# Neural-network predictions for known or invented materials (not simulated directly)

Calculations on HgIn2O4 (space group Fd-3m) (at 300 K) with ML-r²SCAN yield a phonon thermal diffusivity D_ph of 1.6 mm²/s.

With ML-r²SCAN, we obtain for HfIrPdIn (space group F4̄3m) an abs. cross section per particle volume (small sphere in water, 400–700 nm) of 15 μm²/μm³.